Estimates, from a fitted model

# ML-estimated bandgap [electron-volts]; ML-estimated Youngs modulus [GPa]
Ba2YAlSe5: 2.6 59
Ru2S3O8: 2.0 59
NO5P2Sc: 5.4 125
Ni1.2Cu1.8P2O8: 2.8 130
CuInON0.5H0.5I0.04: 1.8 96
Cs3.99K0.01CaHSe4O0.5: 2.2 18.2
Lu0.68Tm0.32VO4 [I41/amd]: 3.7 145
Zn0.7Hg0.3Se: 1.3 63
Ag2HgGe0.4Sn0.6Se4: 0.8 35.5
Cr6AsS5Cl: 1.2 87
Ba2Sr6Al8Si3O26: 6.3 124
Sr2Nb1.9Sb0.1O7: 3.9 156
Ge0.94Sn0.06O2: 4.5 172
ScNb3O9: 3.6 195
Ba3P3Br0.05Cl0.95O10: 6.9 71
Ca0.3Sr1.7GaNbO6: 3.8 191
Gd2SiSe5: 1.9 68
Ni3Te2Cl2: 1.0 48.0
Br2Cl8Hg2Pb3: 3.7 23.6
Gd2NiO4: 3.5 177
CdGaSbTe: 1.0 57
Pb0.95In0.05Se: 0.28 65
AgAl0.67Ga0.33Te2: 1.8 46.6
La2HfSe5: 1.0 88
FeSbSe3O9: 2.7 67
RbGdTe2: 2.3 41.2
AgHgAsS4: 2.0 37.1
CsBa2PS5: 3.6 36.2
Ga2Ru0.8Pd0.2: 0.47 188
Sn2Sb2O7: 3.3 135
SnSRh: 0.9 168
K2Ni2(SeO4)3: 3.6 60